Estimated by a model fitted to DFT

ML-estimated r2SCAN+rVV10 predicts that P63mc MoN(10-10)/Pm-3m Pd3Sn(100) has a work of separation of 3.31 J/m².